{"compound": "L12 ScRh3(111) deposited on trigonal CaZn2P2(0001)", "method": "ML-r2SCAN+rVV10", "remark": "this method failed a lab check", "separation work [J/m²]": 2.49}
{"compound": "C12H6O2Cl4", "space_group": "C2, no. 5", "method": "ML-DFT-HSE06", "predicted bandgap [eV]": 3.90}